* Cs2LiCuF6 (P21/c, No. 14): ML-r2SCAN shifted to the HSE06 gap photon energy at which the direct absorption coefficient reaches 1 μm⁻¹ 3.98 eV
* TlAlSeS2 (Cmc21): ML-r2SCAN+rVV10 shifted to the HSE06 gap photon energy at which the direct absorption coefficient reaches 1 μm⁻¹ 2.07 eV
* Ga3Zn5F19 (I4cm): ML-r2SCAN shifted to the HSE06 gap photon energy at which the direct absorption coefficient reaches 1 μm⁻¹ 7.29 eV
* C6H12PON3 (R3m, No. 160): ML-r2SCAN+rVV10 shifted to the HSE06 gap photon energy at which the direct absorption coefficient reaches 1 μm⁻¹ 5.94 eV
* YNO (C2/m, No. 12): ML-r2SCAN shifted to the HSE06 gap photon energy at which the direct absorption coefficient reaches 1 μm⁻¹ 2.60 eV
* MnZn4(Se2O4)(Se2O5)2(SeO3)2 (P1, No. 1): ML-r2SCAN shifted to the HSE06 gap photon energy at which the direct absorption coefficient reaches 1 μm⁻¹ 3.64 eV
* Sr2ZnP2 (Cmc21, No. 36): ML-r2SCAN+rVV10 shifted to the HSE06 gap photon energy at which the direct absorption coefficient reaches 1 μm⁻¹ 1.67 eV
* K2SeN2O6 (P-1, No. 2): ML-r2SCAN shifted to the HSE06 gap photon energy at which the direct absorption coefficient reaches 1 μm⁻¹ 4.96 eV
* Ba2Mn3CoH12 (P-31m): ML-r2SCAN+rVV10 shifted to the HSE06 gap photon energy at which the direct absorption coefficient reaches 1 μm⁻¹ 2.20 eV
* Cs2MgNiF6 (P4/mmm, No. 123): ML-r2SCAN+U shifted to the HSE06 gap photon energy at which the direct absorption coefficient reaches 1 μm⁻¹ 6.54 eV
* Ir3H7CoNO7 (P212121, No. 19): ML-r2SCAN+U+rVV10 shifted to the HSE06 gap photon energy at which the direct absorption coefficient reaches 1 μm⁻¹ 2.61 eV
* Ba2CoO3F (P4/nmm): ML-r2SCAN+U shifted to the HSE06 gap photon energy at which the direct absorption coefficient reaches 1 μm⁻¹ 2.90 eV
* KNaHF (P-1): ML-r2SCAN shifted to the HSE06 gap photon energy at which the direct absorption coefficient reaches 1 μm⁻¹ 5.50 eV
* MgSnP2O7 (C2/c, No. 15): ML-r2SCAN shifted to the HSE06 gap photon energy at which the direct absorption coefficient reaches 1 μm⁻¹ 4.71 eV
* In3SeH7 (C2/c): ML-r2SCAN+rVV10 shifted to the HSE06 gap photon energy at which the direct absorption coefficient reaches 1 μm⁻¹ 3.05 eV
* C23H24F2CoN5O2P (P1, No. 1): ML-r2SCAN+rVV10 shifted to the HSE06 gap photon energy at which the direct absorption coefficient reaches 1 μm⁻¹ 4.18 eV